* V in Al at 600 K: ML-r2SCAN grain-boundary segregation free energy ΔG_seg -0.22 eV
* melt-quenched amorphous nickel-niobium-boron (46 at.% Ni, 39 at.% Nb and 15 at.% B): ML-r2SCAN (remark: a learned potential made the glass) ΔEf -0.16 eV per atom
* AgBiOF2 (space group Pna21), F on O's site: ML-r2SCAN with HSE06 band edges (remark: further charges may be stable) acceptor ionization energy (-1/0) 2.62 eV
* Nb6AsSeS6 (space group #174), (0001)-oriented surface: ML-PBEsol E_surf 0.55 J/m^2
* In2Cs3Sb2 (space group #71), (0 1 7)-oriented surface: ML-r2SCAN+rVV10 work function Φ 2.41 eV
* Au (space group P63/mmc), dilute Pd solute: ML-r2SCAN impurity solution energy relative to its pure element -0.16 eV
* Al2CsSiAs (space group #41): ML-r2SCAN+rVV10 G 24.9 GPa
* junction between In0.4375Al0.5625As0.375Sb0.625 and InP0.875Sb0.125, strained to GaSb (001): ML-HSE06+SOC (remark: this method failed a lab check) barrier height for holes going from In0.4375Al0.5625As0.375Sb0.625 to InP0.875Sb0.125 0.26 eV
* Cu3Au(111) on top of Hf-terminated SrHfO3(010): ML-r2SCAN+rVV10 with HSE06 band edges Schottky barrier height for electrons 2.70 eV
* junction between NaTa0.75Sb0.25O3 and La0.5Y0.5Al0.75Ga0.25O3, strained to LaInO3 (001): an ML model of a dielectric-dependent hybrid+SOC (remark: this method failed a lab check) barrier height for holes going from NaTa0.75Sb0.25O3 to La0.5Y0.5Al0.75Ga0.25O3 -0.02 eV
* WPd gate electrode on a-HfSiO4: ML-r2SCAN (remark: a learned potential made the glass; this method failed a lab check) effective work function 4.60 eV
* Ni(111) on NbB(111) (CrB structure): ML-r2SCAN+rVV10 (remark: this method failed a lab check) reversible work per unit area to separate the interface into two free surfaces 4.63 J/m^2
* ordered Rb0.5Na0.5Si3BO8 (space group #2), O(i) defect: ML-r2SCAN with HSE06 band edges (remark: further charges may be stable) (0/+1) thermodynamic transition level above the valence band edge 1.22 eV
* SnLi5P3 (space group #15), (1 0 0)-oriented surface: ML-RPBE ΔE_C (RPBE) 3.74 eV
* Ru(11-20)/single-layer WSi2N4 contact: ML-r2SCAN+rVV10 with HSE06 band edges (remark: this method failed a lab check) Schottky barrier height for electrons 0.57 eV
* amorphous Ga39Sn38Zn23 oxide: ML-r2SCAN+rVV10 (remark: a learned potential made the glass) material density 5.97 g/cm³